Machine-learning estimates, not calculations

Q: What does ML-r²SCAN+rVV10 give for the RuB2(110)/Mo(110) interface (remark: this method has passed no lab check, and failed one on pairs that react)?
A: The work of separation is 5.01 J/m².

Task: estimate the ML-r²SCAN+rVV10 result for F-43m ZnSe(110) on Pca21 CoAsS(010).
Answer: work of separation 0.67 J/m²

Task: estimate the ML-r²SCAN+rVV10 result for LaSb(100) (Fm-3m) covered by In(101) (I4/mmm).
Answer: work of separation 0.92 J/m²

Q: What does ML-r²SCAN+rVV10 give for Co(0001) on LiTaO3(11−20) (lithium niobate structure) (remark: this method failed a lab check: a work of adhesion's change between two substrates)?
A: The work of separation is 1.55 J/m².